Estimated by a model fitted to DFT

[ML-estimated r2SCAN+rVV10] Pnna bismuth niobate (010) on Pnma lanthanum gallate (110): ideal work of separation = 1.13 J m-2
[ML-estimated r2SCAN+rVV10] P6̄m2 niobium nitride (101̄0) on Fm3̄m thorium monophosphide (100): ideal work of separation = 1.86 J m-2
[ML-estimated r2SCAN+rVV10] P4/mbm Mo3B2(100) on I4/mcm Zr2Ni(101): ideal work of separation = 4.79 J m-2
[ML-estimated r2SCAN+rVV10] P6₃/mmc beryllium(101̄1) on P6/mmm LaGa₂(0001): ideal work of separation = 2.38 J m-2
[ML-estimated r2SCAN+rVV10] Pa3̄ palladium diarsenide (111) on R3̄m KErTe₂(0001) (remark: this method failed a lab check: work of separation): ideal work of separation = 0.54 J m-2
[ML-estimated r2SCAN+rVV10] Pm3̄m neodymium hexaboride (111) on Fm3̄m lithium chloride (100) (remark: this method failed a lab check: work of separation): ideal work of separation = 0.36 J m-2
[ML-estimated r2SCAN+rVV10] P4₂/mnm germanium dioxide (100) on Pnnm iron diarsenide (010): ideal work of separation = 0.6 J m-2
[ML-estimated r2SCAN+rVV10] Fm3̄m palladium(110) on P6/mmm vanadium diboride (101̄1): ideal work of separation = 3.73 J m-2
[ML-estimated r2SCAN+rVV10] P2₁3 cobalt monosilicide (110) on P6₃/mmc PtSn(101̄1): ideal work of separation = 2.61 J m-2
[ML-estimated r2SCAN+rVV10] Fm-3m Ag(111) on Fm-3m Ca(110): ideal work of separation = 1.68 J m-2
[ML-estimated r2SCAN+rVV10] P4/mcc tantalum tetratelluride (100) on Cmcm tantalum monoboride (010): ideal work of separation = 3.12 J m-2
[ML-estimated r2SCAN+rVV10] gold(001)/scheelite-type calcium tungstate (112) interface (remark: this method failed a lab check: a work of adhesion's change between two substrates): ideal work of separation = 0.63 J m-2
[ML-estimated r2SCAN+rVV10] Fm3̄m nickel disilicide (111) on Pna2₁ magnesium germanium nitride (100) (remark: this method failed a lab check: work of separation): ideal work of separation = 2.24 J m-2
[ML-estimated r2SCAN+rVV10] I4/mcm W2B(101) on F-43m InAs(110) (remark: this method failed a lab check: work of separation): ideal work of separation = 2.28 J m-2
[ML-estimated r2SCAN+rVV10] P6̄m2 niobium nitride (101̄1) on Im3̄m tungsten(100): ideal work of separation = 4.27 J m-2
[ML-estimated r2SCAN+rVV10] P6₃/mmc zirconium(0001) on Pm3̄m ruthenium aluminide (111): ideal work of separation = 5.42 J m-2